Surrogate-model predictions

Compound	Theory	Remark	Work of separation [J m⁻²]
I4₁/a BaWO₄(001)/Fm3̄m BaO(100)	estimated r²SCAN+rVV10	-	0.64
Be(0001) on Zr-ended CaZrO3(010) (orthorhombic perovskite structure)	estimated r²SCAN+rVV10	this method failed a lab check: a work of adhesion's change between two substrates	1.46
R3̄m LiPb(112̄0)/R3̄m MgAl₂Se₄(0001)	estimated r²SCAN+rVV10	this method failed a lab check: work of separation	0.31
P63/mmc Mg(10-10) on Fm-3m LaMg3(111)	estimated r²SCAN+rVV10	-	1.56
P3̄m1 SrMg₂N₂(101̄1)/P3̄m1 Tm₂O₂S(011̄1)	estimated r²SCAN+rVV10	-	1.39
I4̄2d MgGeP₂(100)/Imma Zn₂SnO₄(011) [spinel (111)]	estimated r²SCAN+rVV10	-	2.58
P21212 Pd7Se4(010) on P63/mmc Ti(0001)	estimated r²SCAN+rVV10	-	4.04
Pm3̄m PrB₆(111)/I4̄ Ti₃Ge(101)	estimated r²SCAN+rVV10	-	2.85
P4/nmm BiOBr(001)/Fd3̄m Si(100)	estimated r²SCAN+rVV10	-	0.32
Cmcm Hf₃AlN(001)/Pa3̄ CuS₂(110)	estimated r²SCAN+rVV10	-	4.35
Pm-3m BaMoO3(110) on I4/mcm BaTe2(112)	estimated r²SCAN+rVV10	this method failed a lab check: work of separation	1.04
I4/mmm ZrH₂(101)/Pnma ZrPtGe(001)	estimated r²SCAN+rVV10	-	2.59
Pnma Nb₂C(011)/C2/m BaBiO₃(001)	estimated r²SCAN+rVV10	this method failed a lab check: work of separation	4.09
RuAl(110) on LaPO4(001) (monazite structure)	estimated r²SCAN+rVV10	this method failed a lab check: a work of adhesion's change between two substrates	0.92
Sn(100) bonded to IrSi(011)	estimated r²SCAN+rVV10	this method has passed no lab check, and failed one on pairs that react	1.83
Pm-3m MgAu(111) on I4/mcm W2B(001)	estimated r²SCAN+rVV10	-	3.02
Im-3m Cr(111) on Pm-3m ErMg(111)	estimated r²SCAN+rVV10	-	2.91
Fddd TiGe₂(010)/P3̄m1 Ba₅Ta₄O₁₅(0001)	estimated r²SCAN+rVV10	this method failed a lab check: work of separation	0.41
Pm3̄m TmAu(100)/Pnnm CaCl₂(010)	estimated r²SCAN+rVV10	this method failed a lab check: work of separation	0.69
P6̄m2 NbN(101̄2)/Fm3̄m LaS(100)	estimated r²SCAN+rVV10	-	2.72
P4₂/mnm IrO₂(100)/Cc Cu₂GeSe₃(010)	estimated r²SCAN+rVV10	this method failed a lab check: work of separation	1.46
Pm3̄m TiRu(110)/P2₁3 RuSi(110)	estimated r²SCAN+rVV10	this method failed a lab check: work of separation	4.54
Pmmn Cu₃Al(100)/Pnma Ca₂GeO₄(100)	estimated r²SCAN+rVV10	this method failed a lab check: work of separation	0.84
P42/mnm MgSb2O6(100) on Fm-3m SnTe(110)	estimated r²SCAN+rVV10	-	0.99